Surrogate-model predictions

We ran ML-estimated r2SCAN+rVV10 on Fm-3m NbN(100) on Pmmn TaNi3(010) and found that its work of separation W_sep is 4.2 J m-2.
When Bi(0001) on Y2Si2O7(111) (thortveitite structure) is calculated with ML-estimated r2SCAN+rVV10 (remark: this method failed a lab check: a work of adhesion's change between two substrates), the work of separation W_sep is 0.4 J m-2.
When a Pd (111)/LaH₂ (110) stack is calculated with ML-estimated r2SCAN+rVV10, the work of separation W_sep is 3.1 J m-2.
We ran ML-estimated r2SCAN+rVV10 on a Ti₈C₅ (011̄2)/ScSe (100) stack and found that its work of separation W_sep is 1.4 J m-2.
When a rhombohedral GeTe (112̄0)/orthorhombic SrZrO₃ (010) stack is calculated with ML-estimated r2SCAN+rVV10, the work of separation W_sep is 0.7 J m-2.
We ran ML-estimated r2SCAN+rVV10 on a FeSi (100)/PbTe (110) stack and found that its work of separation W_sep is 1.6 J m-2.
We ran ML-estimated r2SCAN+rVV10 on a hexagonal La (0001)/W₂C (111) stack and found that its work of separation W_sep is 3.4 J m-2.
We ran ML-estimated r2SCAN+rVV10 on a TiAlN₂ (001) [rock salt (100)]/Ca (111) stack and found that its work of separation W_sep is 0.9 J m-2.
When Im-3m Nb(100) on Pnma NiSi(011) is calculated with ML-estimated r2SCAN+rVV10, the work of separation W_sep is 4.3 J m-2.
When a Mo₅Ge₃ (110)/Cr₃Si (100) stack is calculated with ML-estimated r2SCAN+rVV10, the work of separation W_sep is 4 J m-2.
When a Ti₃AlC (100)/RuS₂ (100) stack is calculated with ML-estimated r2SCAN+rVV10 (remark: this method failed a lab check: work of separation), the work of separation W_sep is 3.3 J m-2.
We ran ML-estimated r2SCAN+rVV10 on a PdCoO₂ (0001)/HfIr₃ (100) stack and found that its work of separation W_sep is 5.7 J m-2.
We ran ML-estimated r2SCAN+rVV10 on Fd-3m Ge(111) on P63mc CdS(0001)A and found that its work of separation W_sep is 1.2 J m-2.
When a LiPb (101̄1)/La₂O₂Te (103) stack is calculated with ML-estimated r2SCAN+rVV10 (remark: this method failed a lab check: work of separation), the work of separation W_sep is 0.9 J m-2.
When a V (111)/Bi₄Se₃ (0001) stack is calculated with ML-estimated r2SCAN+rVV10, the work of separation W_sep is 2.9 J m-2.
When R-3m GaGeTe(0001) on F-43m InP(110) is calculated with ML-estimated r2SCAN+rVV10, the work of separation W_sep is 0.2 J m-2.
When Fm-3m SrCl2(110) on Fm-3m SrO(100) is calculated with ML-estimated r2SCAN+rVV10, the work of separation W_sep is 0.6 J m-2.
We ran ML-estimated r2SCAN+rVV10 on a Tc (0001)/K₂Te (111) stack (remark: this method failed a lab check: work of separation) and found that its work of separation W_sep is 0.9 J m-2.
When a DyCl₃ (010)/hexagonal MoS₂ (0001) stack is calculated with ML-estimated r2SCAN+rVV10, the work of separation W_sep is 0.2 J m-2.
When I41/amd Sn(100) on Cmcm FeAl6(100) is calculated with ML-estimated r2SCAN+rVV10, the work of separation W_sep is 1.3 J m-2.
We ran ML-estimated r2SCAN+rVV10 on an α-W (111)/CaF₂ (110) stack (remark: this method failed a lab check: work of separation) and found that its work of separation W_sep is 1.2 J m-2.
We ran ML-estimated r2SCAN+rVV10 on a TiB (001)/Ru₅Si₃ (010) stack and found that its work of separation W_sep is 4.9 J m-2.
When a HgPo (100)/ThIr₅ (0001) stack is calculated with ML-estimated r2SCAN+rVV10, the work of separation W_sep is 2.7 J m-2.
We ran ML-estimated r2SCAN+rVV10 on a HfSi (110)/Pt₂Ge (101̄0) stack and found that its work of separation W_sep is 3.6 J m-2.